Learned estimates of DFT results for materials that may not exist.

Calculations on 55HfO2-17Nb2O5-28.1SiO2 glass (mol%) with ML-r²SCAN (remark: a learned potential made the glass) yield a low-frequency dielectric constant of 14.1.
With ML-r²SCAN, we obtain for Ga28Ge41Se31 glass (remark: a learned potential made the glass) a low-frequency dielectric constant of 17.4.
Calculations on amorphous In36Bi35Si29 oxide with ML-r²SCAN (remark: a learned potential made the glass) yield a low-frequency dielectric constant of 15.7.
With ML-r²SCAN, we obtain for 60La2O3-33.3TiO2-6.7Y2O3 glass (mol%) (remark: a learned potential made the glass) a low-frequency dielectric constant of 24.7.
With ML-r²SCAN, we obtain for amorphous Ge37P6Se52S5 (remark: a learned potential made the glass) a low-frequency dielectric constant of 12.3.
With ML-r²SCAN, we obtain for 52.4SnO2-22La2O3-25.6ZnO glass (mol%) (remark: a learned potential made the glass) a low-frequency dielectric constant of 18.1.
Calculations on As25Se71S4 glass with ML-r²SCAN (remark: a learned potential made the glass) yield a low-frequency dielectric constant of 9.8.
With ML-r²SCAN, we obtain for 72.4Al2O3-13.8CaO-13.8GeO2 glass (mol%) (remark: a learned potential made the glass) a low-frequency dielectric constant of 9.0.
With ML-r²SCAN, we obtain for 29.6In2O3-59.2SiO2-11.3Ga2O3 glass (mol%) (remark: a learned potential made the glass) a low-frequency dielectric constant of 9.5.
With ML-r²SCAN, we obtain for 59.4SnO2-20.8WO3-15.6SiO2-4.2Ga2O3 glass (mol%) (remark: a learned potential made the glass) a low-frequency dielectric constant of 11.7.
With ML-r²SCAN, we obtain for amorphous Si21N68C11 at 2.972 g/cm³ (remark: a learned potential made the glass) a low-frequency dielectric constant of 7.35.
With ML-r²SCAN, we obtain for 93Al2O3-7In2O3 glass (mol%) (remark: a learned potential made the glass) a low-frequency dielectric constant of 9.1.
With ML-r²SCAN, we obtain for 40.7HfO2-39.5ZrO2-13.8In2O3-6Nb2O5 glass (mol%) (remark: a learned potential made the glass) a low-frequency dielectric constant of 20.6.
Calculations on amorphous Hf34Sr28Nb21B17 oxide with ML-r²SCAN (remark: a learned potential made the glass) yield a low-frequency dielectric constant of 14.5.
Calculations on 78.8SiO2-14.5La2O3-6.7Al2O3 glass (mol%) with ML-r²SCAN (remark: a learned potential made the glass) yield a low-frequency dielectric constant of 8.5.
With ML-r²SCAN, we obtain for 67.4HfO2-16.3Al2O3-16.3SiO2 glass (mol%) (remark: a learned potential made the glass) a low-frequency dielectric constant of 13.6.
With ML-r²SCAN, we obtain for amorphous Pb37La33Al17Sr13 oxide (remark: a learned potential made the glass) a low-frequency dielectric constant of 18.5.
With ML-r²SCAN, we obtain for 34.1B2O3-24.6Al2O3-41.3SiO2 glass (mol%) (remark: a learned potential made the glass) a low-frequency dielectric constant of 4.57.
With ML-r²SCAN, we obtain for 51.5SnO2-17In2O3-31.6ZnO glass (mol%) (remark: a learned potential made the glass) a low-frequency dielectric constant of 15.2.
Calculations on amorphous Hf68Al17Si15 oxynitride with 30% N with ML-r²SCAN (remark: a learned potential made the glass) yield a low-frequency dielectric constant of 17.5.
Calculations on 64.8SrO-25.3ZrO2-9.9Bi2O3 glass (mol%) with ML-r²SCAN (remark: a learned potential made the glass) yield a low-frequency dielectric constant of 16.2.
Calculations on 70.1GeO2-16.2Al2O3-13.6B2O3 glass (mol%) with ML-r²SCAN (remark: a learned potential made the glass) yield a low-frequency dielectric constant of 5.99.
With ML-r²SCAN, we obtain for amorphous Ga29As21Hf14S36 (remark: a learned potential made the glass) a low-frequency dielectric constant of 15.4.
With ML-r²SCAN, we obtain for 48TiO2-43SiO2-9ZrO2 glass (mol%) (remark: a learned potential made the glass) a low-frequency dielectric constant of 11.4.